Machine-learning estimates, not calculations

{"compound": "YbHg (110)/Ag2BaSnS4 (100) stack", "method": "ML-r2SCAN+rVV10", "remark": "this method failed a lab check: work of separation", "work of interfacial separation [J m⁻²]": 1.4}
{"compound": "NbPd3 (101)/AuSn4 (010) stack", "method": "ML-r2SCAN+rVV10", "work of interfacial separation [J m⁻²]": 2.8}
{"compound": "Cr3C2 (100)/MoP (0001) stack", "method": "ML-r2SCAN+rVV10", "work of interfacial separation [J m⁻²]": 5.3}
{"compound": "TbAs (100)/ScNi2 (111) stack", "method": "ML-r2SCAN+rVV10", "work of interfacial separation [J m⁻²]": 2.4}
{"compound": "Cu3TaSe4 (110)/ScAuSn (110) stack", "method": "ML-r2SCAN+rVV10", "work of interfacial separation [J m⁻²]": 1.1}
{"compound": "AuSn (0001)/RbLaO2 (0001) stack", "method": "ML-r2SCAN+rVV10", "remark": "this method failed a lab check: work of separation", "work of interfacial separation [J m⁻²]": 0.7}
{"compound": "CuSe2 (101)/TaC (100) stack", "method": "ML-r2SCAN+rVV10", "work of interfacial separation [J m⁻²]": 1.2}
{"compound": "Hf2Te (001)/Cu3Au (100) stack", "method": "ML-r2SCAN+rVV10", "work of interfacial separation [J m⁻²]": 1.9}
{"compound": "MoB2 (10-14)/Ta2Si (211) stack", "method": "ML-r2SCAN+rVV10", "work of interfacial separation [J m⁻²]": 4}
{"compound": "Cu2SnTe3 (121)/WSe2 (0001) stack", "method": "ML-r2SCAN+rVV10", "remark": "this method failed a lab check: work of separation", "work of interfacial separation [J m⁻²]": 0.3}
{"compound": "BaAg5 (10-10)/V2AlC (10-10) stack", "method": "ML-r2SCAN+rVV10", "work of interfacial separation [J m⁻²]": 1.6}
{"compound": "Al (110)/Pt3Si (10-1) stack", "method": "ML-r2SCAN+rVV10", "work of interfacial separation [J m⁻²]": 3.6}